Estimates from a network trained on simulations for real and hypothetical materials (not simulated directly).

Calculations on SrZr0.25Ti0.75O3/CaSnO3 on SrSn0.75Ti0.25O3(001) with an ML model of a dielectric-dependent hybrid + SOC (remark: this method failed a lab check) yield a valence band offset (SrZr0.25Ti0.75O3 relative to CaSnO3) of 0.83 eV.

With an ML model of a dielectric-dependent hybrid + SOC, we obtain for La0.5Y0.5Al0.25Sc0.75O3/CaHfO3 on SrTiO3(001) (remark: this method failed a lab check) a valence band offset (La0.5Y0.5Al0.25Sc0.75O3 relative to CaHfO3) of 0.46 eV.

Calculations on the junction between K0.5Ag0.5Ta0.75Nb0.25O3 and SrSnO3, (001) orientation, at the in-plane lattice constant of CaZr0.5Ge0.5O3 with an ML model of a dielectric-dependent hybrid + SOC (remark: this method failed a lab check) yield a valence band offset (K0.5Ag0.5Ta0.75Nb0.25O3 relative to SrSnO3) of 1.02 eV.

With an ML model of a dielectric-dependent hybrid + SOC, we obtain for the junction between BaSnO3 and KTaO3, (001) orientation, at the in-plane lattice constant of BaZrO3 (remark: this method failed a lab check) a valence band offset (BaSnO3 relative to KTaO3) of -0.39 eV.

Calculations on SrHfO3/YLuO3 on PrScO3(001) with an ML model of a dielectric-dependent hybrid + SOC (remark: this method failed a lab check) yield a valence band offset (SrHfO3 relative to YLuO3) of -1.00 eV.

Calculations on LaGaO3/BiGa0.75In0.25O3 on SrTiO3(001) with an ML model of a dielectric-dependent hybrid + SOC (remark: this method failed a lab check) yield a valence band offset (LaGaO3 relative to BiGa0.75In0.25O3) of -1.05 eV.

With an ML model of a dielectric-dependent hybrid + SOC, we obtain for La0.5Bi0.5ScO3/KTaO3 on BaTi0.25Ge0.75O3(001) (remark: this method failed a lab check) a valence band offset (La0.5Bi0.5ScO3 relative to KTaO3) of 1.13 eV.

With an ML model of a dielectric-dependent hybrid + SOC, we obtain for the junction between Sr0.5Pb0.5Sn0.75Ti0.25O3 and PbSnO3, (001) orientation, at the in-plane lattice constant of PrScO3 (remark: this method failed a lab check) a valence band offset (Sr0.5Pb0.5Sn0.75Ti0.25O3 relative to PbSnO3) of 0.05 eV.

With an ML model of a dielectric-dependent hybrid + SOC, we obtain for LaAl0.5Sc0.5O3/KTaO3 on RaYO3(001) (remark: this method failed a lab check) a valence band offset (LaAl0.5Sc0.5O3 relative to KTaO3) of -0.10 eV.

With an ML model of a dielectric-dependent hybrid + SOC, we obtain for the junction between Pb0.5Ba0.5HfO3 and BaTiO3, (001) orientation, at the in-plane lattice constant of SrSnO3 (remark: this method failed a lab check) a valence band offset (Ba0.5Pb0.5HfO3 relative to BaTiO3) of 0.24 eV.

Calculations on LaSc0.5Y0.5O3/PbSnO3 on K0.5Ag0.5Ta0.25Nb0.75O3(001) with an ML model of a dielectric-dependent hybrid + SOC (remark: this method failed a lab check) yield a valence band offset (LaSc0.5Y0.5O3 relative to PbSnO3) of -0.51 eV.

With an ML model of a dielectric-dependent hybrid + SOC, we obtain for the junction between β-In0.5Al0.5GaO3 and β-Al0.5In0.25Ga1.25O3, (−201) orientation, at the in-plane lattice constant of β-Al0.75Ga1.25O3 (remark: this method failed a lab check) a valence band offset (β-Al0.5In0.5GaO3 relative to β-Al0.5In0.25Ga1.25O3) of 0.27 eV.